We used a machine-learned model to estimate what the named method would give for every value below; these are not calculations or measurements. Some random noise has been added.

In this work, the relaxed work of separation for Cu (001) deposited over Ti at 0.54 monolayer coverage on ZrO2-terminated BaZrO3 (001) (remark: this method failed a lab check: a work of adhesion's change between two substrates) at the estimated r²SCAN+rVV10 level is 2.7 J/m^2.
Our estimated HSE06 estimate of the interstitial trapping energy (energy before capture minus energy after, neutral charge states throughout) for the P4V cluster in elemental silicon-I with interstitial Co attached is 3.09 eV.
According to estimated r2SCAN, the segregation energy (energy change on moving the dopant from inside the semiconductor to its most stable interface site) for C on the Ge sublattice at the interface of Ge (111) with an overlayer of CoSi2 (remark: an idealized interface) equals 1.3 eV.
Going by estimated r²SCAN+rVV10, the relaxed separation work (lower of the values for leaving the impurity on the film or on the substrate) for Rh (111) on LiGaO2 (010) with 11.2 atoms/nm² of B where the two meet (remark: this method failed a lab check: a work of adhesion's change between two substrates) should be 3.0 J/m^2.
For the relaxed work of separation (cost per unit area of detaching the film, with the impurity on the more favourable face) of Tl (0001) on Pd2Si (0001) with B at 1/2 monolayer coverage between them (remark: not checked against measurements), estimated r2SCAN yields about 1.2 J/m^2.
With estimated r2SCAN, the relaxed work of separation for the Sr (001)/Zr-terminated ZrB2 (0001) interface with Mg impurities at 1.2e15 cm⁻² (remark: not checked against measurements) is 0.93 J/m^2.
The estimated r²SCAN+rVV10 value of the film-substrate work of separation (including relaxation, with the impurity remaining on the surface where it is more stable) for Cu3Au (111) on MgO (001) with Cl at 0.62 monolayer coverage trapped beneath the film (remark: this method failed a lab check: a work of adhesion's change between two substrates) is about 0.79 J/m^2.
When a Si–Si defect pair (Si_O–Si_O) in beta-gallium oxide (C2/m, No. 12) is treated with estimated HSE06, the association energy (neutral defects, energy cost of separating the pair) is about -1.08 eV.
With estimated r2SCAN, the dopant segregation energy (positive if the dopant prefers the semiconductor interior to every interface site) for the C_Si substitutional defect at the boundary between Si (110) and a film of Gd3Si5 (remark: an idealized interface) is about -1.5 eV.
Going by estimated HSE06, the E_b (neutral pair from neutral constituents, positive if bound) for Si on Te's site next to interstitial Co in zinc-blende CdTe (F-43m) should be 2.4 eV.
The estimated HSE06 pair binding energy (> 0 is attractive) for neutral pair from neutral constituents for a complex of Co in an interstitial position and a B-site vacancy in c-BN is 11.34 eV.
For one C atom in an interstitial position bound to a vacancy whose nearest neighbours include one Sb in diamond-cubic Ge (Fd-3m), estimated HSE06 gives the interstitial binding energy (relative to the existing neutral cluster and a distant neutral interstitial, positive if bound) as 3.8 eV.
The estimated HSE06 binding energy (positive if they attract) (between neutral defects) for the beryllium–chromium complex (Be_Mo–Cr_i) in 2H-MoS2 (P6_3/mmc, no. 194) is 4.1 eV.
For the minimum segregation energy (interface minus semiconductor interior, at the most favourable site) of the Co_i defect at the boundary between SiGe (001) and a film of Pd3Pb (remark: an idealized interface), estimated r2SCAN yields about -1.6 eV.
Result for a defect pair of a cadmium dopant on a zinc site and a fluorine dopant on a selenium site in ZnSe, estimated HSE06 level, pairing energy (neutral pair from neutral constituents, energy cost of separating the pair): 0.8 eV.
Method: estimated r2SCAN; property: best-site segregation energy (interface minus semiconductor interior); structure: interstitial Cr sitting between the Hf (hcp) film and the Si (110) surface (remark: an idealized interface); value: about -2.2 eV.
